Surrogate-model predictions

Compound & Method & Remark & Ideal work of separation [J m-2] \\
\hline
NbGa3(101) [I4/mmm]/In(001) [I4/mmm] & estimated r2SCAN+rVV10 & - & 1.97 \\
Cu2GeTe3(101) [Imm2]/SrMg2Bi2(0001) [P-3m1] & estimated r2SCAN+rVV10 & this method failed a lab check: work of separation & 0.71 \\
Se(10-10) [P3121]/BaMg2Bi2(0001) [P-3m1] & estimated r2SCAN+rVV10 & - & 0.66 \\
NbSe3(10-1) [P21/m]/Nd2O3(0001) [P-3m1] & estimated r2SCAN+rVV10 & this method failed a lab check: work of separation & 0.41 \\
NdCd(100) [Pm-3m]/TiW(110) [Fd-3m] [bcc (110)] & estimated r2SCAN+rVV10 & - & 2.83 \\
Nb(100) [Im-3m]/TaSe3(10-1) [P21/m] & estimated r2SCAN+rVV10 & - & 2.68 \\
FeCo(110) [Pm-3m]/Y2C3(100) [I-43d] & estimated r2SCAN+rVV10 & - & 2.63 \\
YSe(100) [Fm-3m]/Ta2C(0001) [P-3m1] & estimated r2SCAN+rVV10 & - & 2.05 \\
SnO(001) [P4/nmm]/Si3Ge(112) [P-4m2] [diamond structure (110)] & estimated r2SCAN+rVV10 & - & 0.87 \\
BaF2(111) [Fm-3m]/CaZnF4(001) [I41/a] & estimated r2SCAN+rVV10 & - & 0.75 \\
LiBr(100) [Fm-3m]/In2S3(001) [I41/amd] & estimated r2SCAN+rVV10 & - & 0.51 \\
Ta4N5(001) [I4/m]/TiRu(100) [Pm-3m] & estimated r2SCAN+rVV10 & - & 3.65 \\
Bi2O2Se(112) [I4/mmm]/BiI3(0001) [R-3] & estimated r2SCAN+rVV10 & - & 0.28 \\
La2BiO2(101) [I4/mmm]/Pd20Te7(11-20) [R-3] & estimated r2SCAN+rVV10 & - & 1.54 \\
TbZn(110) [Pm-3m]/NiAs(10-10) [P63/mmc] & estimated r2SCAN+rVV10 & - & 2.64 \\
Sr3SnO(100) [Pm-3m]/Al(100) [Fm-3m] & estimated r2SCAN+rVV10 & - & 1.37 \\
Nb5B6(010) [Cmmm]/CsH(100) [Fm-3m] & estimated r2SCAN+rVV10 & this method failed a lab check: work of separation & 1.13 \\
PbS(111) [Fm-3m]/CaCrO4(100) [I41/amd] & estimated r2SCAN+rVV10 & - & 0.32 \\
Os(0001) [P63/mmc]/BaAg2(011) [Imma] & estimated r2SCAN+rVV10 & - & 2.26 \\
RhF3(0001) [R-3c]/CaBr2(110) [Pnnm] & estimated r2SCAN+rVV10 & - & 1.79 \\
Cu2O(110) [Pn-3m]/CdSe(100) [F-43m] & estimated r2SCAN+rVV10 & - & 1.44 \\
Si2N2O(100) [Cmc21]/MoS2(0001) [R3m] & estimated r2SCAN+rVV10 & - & 0.32 \\
SiS2(100) [Ibam]/AlN(11-20) [P63mc] & estimated r2SCAN+rVV10 & - & 0.44 \\
PbTiO3(100) [Pm-3m]/Rb2HgO2(001) [I4/mmm] & estimated r2SCAN+rVV10 & - & 1.73 \\